Estimates for ideal, clean interfaces

Pt(001) on VB(111) (CrB structure)
functional: ML-r²SCAN+rVV10
remark: this method has passed no lab check, and failed one on pairs that react
work of separation: 4.92 J/m²

C15 NdPt$_{2}$ (110)/fcc Al (111)
functional: ML-r²SCAN+rVV10
work of separation: 3.14 J/m²